Machine-learning estimates, not calculations

When the hexagonal NbN (101̄0)/hexagonal YB₂ (112̄0) interface is calculated with surrogate r2SCAN+rVV10, the work of separation per unit area is 2.22 J/m².
We ran surrogate r2SCAN+rVV10 on the hexagonal Co (0001)/MoSi2-type TaNi₂ (112) interface and found that its work of separation per unit area is 4.19 J/m².
We ran surrogate r2SCAN+rVV10 on the cubic CoAl (110)/δ-Ni₂Si (100) interface and found that its work of separation per unit area is 3.78 J/m².
We ran surrogate r2SCAN+rVV10 on I4/mmm HfH2(112) on Pnnm FeP2(010) (remark: this method failed a lab check: work of separation) and found that its work of separation per unit area is 2.47 J/m².
When the cubic BaNbO₃ (100)/orthorhombic Y₃Ge₅ (001) interface is calculated with surrogate r2SCAN+rVV10, the work of separation per unit area is 1.83 J/m².
We ran surrogate r2SCAN+rVV10 on the cubic Li₂S (110)/tetragonal BaTiO₃ (210) interface and found that its work of separation per unit area is 0.94 J/m².
When the cubic ScSb (100)/monoclinic As₂S₃ (010) interface is calculated with surrogate r2SCAN+rVV10 (remark: this method failed a lab check: work of separation), the work of separation per unit area is 0.31 J/m².
When the cubic NiAl (110)/orthorhombic PbBi₂S₄ (001) interface is calculated with surrogate r2SCAN+rVV10 (remark: this method failed a lab check: work of separation), the work of separation per unit area is 1.46 J/m².
When the D022 NbGa₃ (001)/hexagonal BeO (101̄0) interface is calculated with surrogate r2SCAN+rVV10 (remark: this method failed a lab check: work of separation), the work of separation per unit area is 0.79 J/m².
When the interface between CuAu (101) and NbSi₂ (0001) is calculated with surrogate r2SCAN+rVV10 (remark: this method has passed no lab check, and failed one on pairs that react), the interface separation energy is 3.03 J/m².
When the interface between Al (001) and Al-terminated LiAlO₂ (101) is calculated with surrogate r2SCAN+rVV10 (remark: this method failed a lab check: a work of adhesion's change between two substrates), the interface separation energy is 1.3 J/m².
When the bcc Li (111)/rhombohedral Al₂O₃ (0001) interface is calculated with surrogate r2SCAN+rVV10 (remark: this method failed a lab check: work of separation), the work of separation per unit area is 2.43 J/m².
When the CsCl-type LiTl (110)/cubic TiNiSn (110) interface is calculated with surrogate r2SCAN+rVV10 (remark: this method failed a lab check: work of separation), the work of separation per unit area is 2.01 J/m².
We ran surrogate r2SCAN+rVV10 on P-3m1 Sb2Te(0001) on Fm-3m Rh2P(111) and found that its work of separation per unit area is 1.48 J/m².
When P6/mmm LaZn5(0001) on P6/mmm TiB2(0001) is calculated with surrogate r2SCAN+rVV10, the work of separation per unit area is 4.54 J/m².
We ran surrogate r2SCAN+rVV10 on the tetragonal Ta₂B (001)/tetragonal ThOS (001) interface (remark: this method failed a lab check: work of separation) and found that its work of separation per unit area is 2.6 J/m².